{"compound": "GeSnWO6", "space_group": "P4_2nm", "method": "ML-r²SCAN+U", "remark": "without LO-TO splitting", "top optical phonon [cm⁻¹]": 821}
{"compound": "bismuth titanate", "space_group": "I-43d", "method": "ML-DFT-r2SCAN", "electronic permittivity by r2SCAN": 4.50}